Estimates, from a fitted model

compound | ML-estimated bulk modulus [GPa]
Y5N4: 137
CeGe4Bi2O13: 91
Pr7Zr6ScO24: 165
B0.98Si0.02: 198
SmFeSbO0.95F0.05: 84
Y0.92Al0.08N [Fm-3m, cubic]: 169
CrInF6 [R-3]: 24.6
K5GeAs3 [P2_1/c, monoclinic]: 19.4